A fitted model's guesses for real and hypothetical materials (not calculations).

## Cd6BiFe(BO3)6 (R-3)
ML-r2SCAN+U results
shear modulus: 47 GPa

## TiSiTeO6 (#205)
ML-r2SCAN+rVV10 results
shear modulus: 85 GPa

## GaSr2Bi (#123)
ML-r2SCAN+rVV10 results
shear modulus: 23 GPa

## K2Ti4Nb5N11 (P-6m2)
ML-r2SCAN meta-GGA results
shear modulus: 138 GPa

## Ta2WCo2Au2 (#139)
ML-r2SCAN meta-GGA results
shear modulus: 64 GPa

## CuAlSiTe4 (#7)
ML-r2SCAN+rVV10 results
shear modulus: 22 GPa

## LaYSe3 (#33)
ML-r2SCAN meta-GGA results
shear modulus: 29 GPa

## TiPtGe (P-62m)
ML-r2SCAN meta-GGA results
shear modulus: 71 GPa